Properties predicted by machine learning for materials that may not exist:

With ML-r2SCAN, we obtain for CaPd5Si3 in Cmcm an average interband dielectric loss factor ε″ over the 800–2500 nm band of 39.3.
Calculations on trigonal WHfBaO6 in P312 with ML-r2SCAN shifted to the HSE06 gap yield a linear absorption coefficient (direct transitions, 589 nm) of 0.0 per μm.